Machine-learning estimates, not calculations

Task: estimate the ML-predicted r2SCAN+rVV10 result for Fm-3m Pb(110) on Fd-3m LaNi2(100).
Answer: work of separation 2.05 J/m²

Q: What does ML-predicted r2SCAN+rVV10 give for the orthorhombic Hf3AlN(010)/β-WP2(010) interface?
A: The work of separation is 3.47 J/m².

Q: What does ML-predicted r2SCAN+rVV10 give for the cubic LiZn(110)/hexagonal Hf(10-10) interface?
A: The work of separation is 2.53 J/m².

Task: estimate the ML-predicted r2SCAN+rVV10 result for the CuPd(110)/YAlO3(010) interface (remark: this method failed a lab check: a work of adhesion's change between two substrates).
Answer: work of separation 1.9 J/m²

Task: estimate the ML-predicted r2SCAN+rVV10 result for the orthorhombic Pd2B(101)/cubic LaB6(111) interface.
Answer: work of separation 2.1 J/m²

Task: estimate the ML-predicted r2SCAN+rVV10 result for the rhombohedral Ti2O3(0001)/orthorhombic Ni3B(010) interface.
Answer: work of separation 3.41 J/m²

Q: What does ML-predicted r2SCAN+rVV10 give for the tetragonal TiAlN2(001) [rock salt (100)]/hexagonal AlN(10-10) interface (remark: this method failed a lab check: work of separation)?
A: The work of separation is 2.77 J/m².

Q: What does ML-predicted r2SCAN+rVV10 give for the tetragonal Cr5B3(001)/pyroxene-type BiGaO3(001) interface (remark: this method failed a lab check: work of separation)?
A: The work of separation is 2.66 J/m².

Task: estimate the ML-predicted r2SCAN+rVV10 result for the orthorhombic YSi(001)/α-Pa(110) interface.
Answer: work of separation 2.7 J/m²

Task: estimate the ML-predicted r2SCAN+rVV10 result for the hexagonal Tm(0001)/L21 Co2FeAl(111) interface.
Answer: work of separation 4.31 J/m²

Q: What does ML-predicted r2SCAN+rVV10 give for the hexagonal Ti3Se4(10-10)/trigonal Cs2PtC2(11-20) interface (remark: this method failed a lab check: work of separation)?
A: The work of separation is 1.59 J/m².

Task: estimate the ML-predicted r2SCAN+rVV10 result for the trigonal Si3N4(10-10)/tetragonal BaSrTi2O6(100) [perovskite (110)] interface.
Answer: work of separation 2.42 J/m²

Task: estimate the ML-predicted r2SCAN+rVV10 result for the Cu(111)/IrSi(011) interface (remark: this method has passed no lab check, and failed one on pairs that react).
Answer: work of separation 3.15 J/m²

Q: What does ML-predicted r2SCAN+rVV10 give for the hexagonal Ru(0001)/trigonal SrMg2Bi2(0001) interface (remark: this method failed a lab check: work of separation)?
A: The work of separation is 2.19 J/m².

Q: What does ML-predicted r2SCAN+rVV10 give for P63mc KSnAs(10-10) on Cmcm BaZnOS(010)?
A: The work of separation is 0.46 J/m².

Q: What does ML-predicted r2SCAN+rVV10 give for the cubic TiRu(100)/rhombohedral MoB2(10-14) interface?
A: The work of separation is 4.38 J/m².

Task: estimate the ML-predicted r2SCAN+rVV10 result for the Na(110)/AlF3(10−10) interface (remark: this method failed a lab check: a work of adhesion's change between two substrates).
Answer: work of separation 0.84 J/m²

Task: estimate the ML-predicted r2SCAN+rVV10 result for the bcc V(111)/hexagonal CaIn2P2(0001) interface (remark: this method failed a lab check: work of separation).
Answer: work of separation 3.46 J/m²

Q: What does ML-predicted r2SCAN+rVV10 give for R32 Ni3Se2(01-12) on P42/mnm RuIn3(101) (remark: this method failed a lab check: work of separation)?
A: The work of separation is 1.77 J/m².

Q: What does ML-predicted r2SCAN+rVV10 give for the hexagonal Ti(10-10)/hexagonal Hf(0001) interface?
A: The work of separation is 4.06 J/m².

Task: estimate the ML-predicted r2SCAN+rVV10 result for the Cd(0001)/YVO4(110) interface (remark: this method failed a lab check: a work of adhesion's change between two substrates).
Answer: work of separation 0.47 J/m²

Q: What does ML-predicted r2SCAN+rVV10 give for the Ce(001)/MoSi2(001) interface (remark: this method has passed no lab check, and failed one on pairs that react)?
A: The work of separation is 3.4 J/m².

Q: What does ML-predicted r2SCAN+rVV10 give for the hexagonal LaGa2(0001)/palmierite-type Ba3V2O8(0001) interface (remark: this method failed a lab check: work of separation)?
A: The work of separation is 0.64 J/m².

Q: What does ML-predicted r2SCAN+rVV10 give for Fm-3m Th(100) on P63/mmc Ti2AlN(0001)?
A: The work of separation is 3.04 J/m².

Task: estimate the ML-predicted r2SCAN+rVV10 result for the tetragonal W5Si3(110)/hexagonal Tc(0001) interface.
Answer: work of separation 5.18 J/m²

Task: estimate the ML-predicted r2SCAN+rVV10 result for Fm-3m Li2S(111) on F-43m AlP(111)B.
Answer: work of separation 0.41 J/m²

Task: estimate the ML-predicted r2SCAN+rVV10 result for the bcc Mo(110)/cubic HfN(100) interface.
Answer: work of separation 3.62 J/m²

Q: What does ML-predicted r2SCAN+rVV10 give for the hexagonal C(0001)/cubic ZrRh3(100) interface?
A: The work of separation is 1.14 J/m².

Q: What does ML-predicted r2SCAN+rVV10 give for Pm-3m LaSn3(110) on R-3m CuInO2(11-20) (remark: this method failed a lab check: work of separation)?
A: The work of separation is 1.76 J/m².

Task: estimate the ML-predicted r2SCAN+rVV10 result for the hexagonal LaGa2(0001)/L12 CuAu3(111) interface.
Answer: work of separation 2.71 J/m²

Task: estimate the ML-predicted r2SCAN+rVV10 result for the SiO2(110) [I-42d]/rhombohedral ZnTiO3(10-14) interface.
Answer: work of separation 2.01 J/m²

Q: What does ML-predicted r2SCAN+rVV10 give for the tetragonal ZrH2(112)/monoclinic ZnWO4(010) interface (remark: this method failed a lab check: work of separation)?
A: The work of separation is 1.57 J/m².